Estimates for ideal, clean interfaces

P63/mmc Nb2GaC(0001) on R-3m RbDyO2(0001)
functional: ML-predicted r2SCAN+rVV10
remark: this method failed a lab check: work of separation
work of separation (WoS): 0.54 J m-2

Pnma MoGe$_{2}$(101) covered by Fm$\bar{3}$m Cu(111)
functional: ML-predicted r2SCAN+rVV10
work of separation (WoS): 2.95 J m-2